{"compound": "V7Co3GeO22", "space_group": "P2221", "method": "ML-r2SCAN+U shifted to the HSE06 gap", "predicted absorption onset energy minus bandgap [eV]": 0.101}
{"compound": "Y2RaSe4", "space_group": "Pnma, orthorhombic", "method": "ML-r2SCAN shifted to the HSE06 gap", "predicted absorption onset energy minus bandgap [eV]": 0.745}